Estimates, from a fitted model

Columns: ML-estimated bulk modulus [GPa]; ML-estimated melting point [K]; ML-estimated atomic volume [Å³/atom]; ML-estimated highest optical phonon frequency [cm⁻¹]
Ti5Ge4, 140 1925 16.01 376
Hf2Ta2Pb4O13 [P1], 110 1796 14.13 855
Ni6Mo6O, 280 1729 12.64 391
Cd0.6Ni0.0009Se1.3991, 49 906 25.3 245
CoSi0.08Ge0.92, 170 1266 12.80 369
Fe2Ge5, 120 1076 15.03 293
K3CuSCl9, 16 561 26.3 445
Tb4MgCu, 46 1004 27.2 183
Ba4Mg3H14, 38 1040 13.98 1284
NaSc10In3O20, 170 2284 12.30 707
FeOS [No. 14], 130 1297 12.61 668
PbCu2O4, 130 1220 11.52 632
Os5Ge2.94In0.06, 260 1819 14.47 308
NbGe, 170 1976 16.62 307
Sr3Bi2(GeO4)3, 73 1503 15.34 824
CaNaTi2F11, 35 858 14.25 715
ErV3O9, 72 1342 13.76 995
CsZn0.2Pb1.8Br5, 12 721 34.4 173
Ni2W3P, 320 1923 13.02 432
CrPt2, 230 2018 14.40 209
NiH2SeO5, 54 843 10.27 2303
LiMn(MoO4)2, 60 1214 13.29 930
Na3Fe2Nb3O12 [C2/c], 120 1498 12.06 838
MnCo(OH)6, 57 724 7.86 2943
Ti6GaSiC4, 170 2364 12.21 693
ZnRhP, 150 1364 14.17 385
NiMnP, 130 1388 12.00 417
Ba4RuO6, 90 1792 17.21 594
Gd2CdGe2, 77 1661 22.8 224
Zn0.93Mn0.07Se, 64 1587 22.9 240
Mg3C, 65 1266 16.95 488
HfCo2Ge4S12, 35 1158 21.5 436